Surrogate-model predictions for possibly hypothetical materials (not calculations):

ML-r2SCAN+rVV10 gives a (301) slab of Na₂SeS₄ (Pnma) (from the bulk band edges) an ionization potential of 5.58 eV. ML-DFT (r2SCAN) gives a (001) slab of YSiSe₂N (C2/c) (from the bulk band edges) an ionization potential of 6.16 eV. ML-hybrid DFT (HSE06) predicts that the (100) surface of Ti2V3Sn6RhF32 (P21) (from the bulk band edges) has an ionization potential of 6.94 eV. ML-DFT (r2SCAN) predicts that a (001) slab of ordered BeTe₀.₆Se₀.₄ (I4̄m2) (from the bulk band edges) has an ionization potential of 5.29 eV. ML-r2SCAN+rVV10 predicts that a (110) slab of ordered CdTe₀.₅Se₀.₅ (I4̄2d) (from the bulk band edges) has an ionization potential of 5.73 eV. ML-hybrid DFT (HSE06) gives a (201̄) slab of Y₂Zr₂O₇ (P2₁) (from the bulk band edges) an ionization potential of 7.45 eV. ML-hybrid DFT (HSE06) gives a (110) slab of ZnSb₂O₆ (P4₂/mnm) (from the bulk band edges) an ionization potential of 9.32 eV. ML-DFT (r2SCAN) gives a (105) slab of Ca₄CdS₅ (Immm) (from the bulk band edges) an ionization potential of 5.07 eV. ML-hybrid DFT (HSE06) predicts that a (221) slab of Ca₂MgSb₂ (Cmc2₁) (from the bulk band edges) has an ionization potential of 3.76 eV. ML-DFT (r2SCAN) predicts that a (021̄) slab of Ba₄CeThMo₂O₁₂ (P1̄) (from the bulk band edges) has an ionization potential of 3.19 eV. ML-DFT (r2SCAN) predicts that a (100) slab of KRb₂BN₂ (I4/mmm) (from the bulk band edges) has an ionization potential of 1.76 eV. ML-r2SCAN+U gives a (112̄0) slab of KCrP₂O₇ (R3̄c) (from the bulk band edges) an ionization potential of 7.10 eV. ML-hybrid DFT (HSE06) gives a (001) slab of SrSe (Cmcm) (from the bulk band edges) an ionization potential of 4.99 eV. ML-r2SCAN+rVV10 gives a (001) slab of In₂AsO₄I (P1̄) (from the bulk band edges) an ionization potential of 6.48 eV. ML-hybrid DFT (HSE06) gives a (0001) slab of Ac₃Al₂VO₉ (P3̄m1) (from the bulk band edges) an ionization potential of 4.44 eV. ML-hybrid DFT (HSE06) predicts that a (112̄0) slab of ZnIn₂SnO₆ (R3) (from the bulk band edges) has an ionization potential of 8.45 eV. ML-hybrid DFT (HSE06) predicts that a (110) slab of CdBeS₂ (I4̄2d) (from the bulk band edges) has an ionization potential of 6.74 eV. ML-DFT (r2SCAN) gives a (010) slab of Ni(O₂)₂F₂ (Pca2₁) (from the bulk band edges) an ionization potential of 7.79 eV. ML-DFT (r2SCAN) gives the (0001) surface of Ba2CaSi2O6 (R-3m) (from the bulk band edges) an ionization potential of 3.23 eV. ML-hybrid DFT (HSE06) gives a (131) slab of Mg₂HgS₃ (Cmc2₁) (from the bulk band edges) an ionization potential of 6.95 eV. ML-hybrid DFT (HSE06) predicts that the (101) surface of SrMn2Bi2 (I4/mmm) (from the bulk band edges) has an ionization potential of 4.28 eV. ML-DFT (r2SCAN) predicts that a (102) slab of SrRh₂(V₂O₇)₂ (P1̄) (from the bulk band edges) has an ionization potential of 6.57 eV. ML-hybrid DFT (HSE06) predicts that a (001) slab of CdAuS₂ (C2/m) (from the bulk band edges) has an ionization potential of 5.58 eV. ML-hybrid DFT (HSE06) gives a (101̄1) slab of CsK₄AgP₂ (P6₃/mmc) (from the bulk band edges) an ionization potential of 2.02 eV. ML-hybrid DFT (HSE06) predicts that a (0001) slab of In₂O₃ (R3̄c) (from the bulk band edges) has an ionization potential of 7.34 eV. ML-hybrid DFT (HSE06) predicts that a (001) slab of AgInAl₄Te₈ (C2) (from the bulk band edges) has an ionization potential of 5.65 eV. ML-DFT (r2SCAN) gives a (111) slab of olivine LiInGeO₄ (from the bulk band edges) an ionization potential of 7.22 eV. ML-r2SCAN+rVV10 predicts that a (001) slab of ErPSe₄ (P1̄) (from the bulk band edges) (remark: 4f levels left out) has an ionization potential of 6.11 eV. ML-hybrid DFT (HSE06) gives a (121) slab of NiCO₃ (Pnma) (from the bulk band edges) an ionization potential of 8.38 eV. ML-hybrid DFT (HSE06) predicts that the (100) surface of RuGa3 (P42/mnm) (from the bulk band edges) has an ionization potential of 4.57 eV. ML-r2SCAN+rVV10 predicts that a (101) slab of AgCa₂InTe₄ (I4̄2m) (from the bulk band edges) has an ionization potential of 5.36 eV. ML-hybrid DFT (HSE06) predicts that a (100) slab of Ac₄Si₃Ge₃O₁₈ (C2/m) (from the bulk band edges) has an ionization potential of 7.63 eV.